Surrogate-model predictions

Formula, Symmetry, Case, Theory, Result
α-SnO, -, B_Sn-H_i complex, ML-estimated HSE06, Fermi-level-dependent binding energy at mid-gap 1.04 eV
monoclinic HfO2, P21/c, nearest-neighbor pair of Ta substituting for Hf and substitutional Li on the Hf sublattice, surrogate HSE06, energy released by the reaction Li_Hf(-1) + Ta_Hf(+1) → Li_Hf–Ta_Hf(0) 0.43 eV